Surrogate-model predictions for known or invented materials

formula  symmetry  system  method  ionization potential [eV]
LaGaTeO6  P312  (11-20) surface, from the bulk band edges  ML-HSE06  8.55